Neural-network predictions for real and hypothetical materials

Q: What does ML-r2SCAN+U give for InPd2O4 (Fd-3m)?
A: The interband ε2 (0.5 eV) is 12.0.

Task: estimate the ML-r2SCAN result for ZrPt2Zn9 (P6/mmm).
Answer: interband ε2 (0.5 eV) 61

Q: What does ML-r2SCAN give for Pd9Zr2Sb (P4/mmm)?
A: The interband ε2 (0.5 eV) is 28.9.

Task: estimate the ML-r2SCAN result for Ca2Ni3AgGa4 (P-4m2).
Answer: interband ε2 (0.5 eV) 105

Q: What does ML-r2SCAN give for Dy3CCl3 (I4132)?
A: The interband ε2 (0.5 eV) is 22.5.

Q: What does ML-r2SCAN give for BaRhAs2 (Fmm2)?
A: The interband ε2 (0.5 eV) is 22.2.

Q: What does ML-r2SCAN give for SrMnZn3 (Pm-3m)?
A: The interband ε2 (0.5 eV) is 36.4.

Task: estimate the ML-r2SCAN result for AcNi2SeP (P4/nmm).
Answer: interband ε2 (0.5 eV) 42.5

Task: estimate the ML-r2SCAN result for In3Ba (Fm-3m).
Answer: interband ε2 (0.5 eV) 68

Task: estimate the ML-r2SCAN result for CaMnZn (P63/mmc).
Answer: interband ε2 (0.5 eV) 45.1

Q: What does ML-r2SCAN give for HfAgGa (P-6m2)?
A: The interband ε2 (0.5 eV) is 21.6.

Task: estimate the ML-r2SCAN result for MgRh6Au2 (P42/mnm).
Answer: interband ε2 (0.5 eV) 169

Q: What does ML-r2SCAN give for Y3MgAl8 (R3m)?
A: The interband ε2 (0.5 eV) is 90.

Task: estimate the ML-r2SCAN result for Sr3Ge2Sn4 (C2/m).
Answer: interband ε2 (0.5 eV) 12.3

Q: What does ML-r2SCAN give for Y2Co (Pnma)?
A: The interband ε2 (0.5 eV) is 43.7.

Q: What does ML-r2SCAN give for Ca6Mg5Al28Ru2 (R-3m)?
A: The interband ε2 (0.5 eV) is 102.

Task: estimate the ML-r2SCAN result for Rh3Ga5 (P-62m).
Answer: interband ε2 (0.5 eV) 44.6

Q: What does ML-r2SCAN give for GaBa2Au4Al (R-3m)?
A: The interband ε2 (0.5 eV) is 56.

Task: estimate the ML-r2SCAN result for Y2NiCr3 (Pmm2).
Answer: interband ε2 (0.5 eV) 49

Q: What does ML-r2SCAN+rVV10 give for Lu2HfWC (P-31m)?
A: The interband ε2 (0.5 eV) is 46.

Q: What does ML-r2SCAN give for La3Ca2 (R-3c)?
A: The interband ε2 (0.5 eV) is 76.

Task: estimate the ML-r2SCAN result for Ba2Pt4Sn3Bi (P-4m2).
Answer: interband ε2 (0.5 eV) 60

Q: What does ML-r2SCAN give for Mo2MnSi2 (Immm)?
A: The interband ε2 (0.5 eV) is 55.

Task: estimate the ML-r2SCAN result for BaNi5 (P6/mmm).
Answer: interband ε2 (0.5 eV) 60

Task: estimate the ML-r2SCAN result for MnBe2Co3Si3Ni3 (C2).
Answer: interband ε2 (0.5 eV) 41.2

Q: What does ML-r2SCAN give for RuAu2Al8 (Immm)?
A: The interband ε2 (0.5 eV) is 39.1.

Q: What does ML-r2SCAN give for Pd7AlGe2 (I4/mmm)?
A: The interband ε2 (0.5 eV) is 51.

Q: What does ML-r2SCAN give for U3CrSb5 (P63/mcm)?
A: The interband ε2 (0.5 eV) is 40.2.

Task: estimate the ML-r2SCAN+rVV10 result for Y7SiSnTe7 (Immm).
Answer: interband ε2 (0.5 eV) 3.36

Q: What does ML-r2SCAN give for TbNiC2 (Amm2)?
A: The interband ε2 (0.5 eV) is 2.87.

Task: estimate the ML-r2SCAN result for LaPd3C2 (C2/m).
Answer: interband ε2 (0.5 eV) 52

Task: estimate the ML-r2SCAN result for Ca2ScSiN (P4/mmm).
Answer: interband ε2 (0.5 eV) 10.3